Estimated by a model fitted to DFT

Q: What does estimated r²SCAN+rVV10 give for cubic Co<sub>2</sub>MnGa (110) with a fcc Au (110) overlayer?
A: The work of separation is 3.1 J/m².

Task: estimate the estimated r²SCAN+rVV10 result for cubic RbCaF<sub>3</sub> (110) with a trigonal Ni<sub>2</sub>In<sub>3</sub> (01-11) overlayer (remark: this method failed a lab check: work of separation).
Answer: work of separation 0.6 J/m²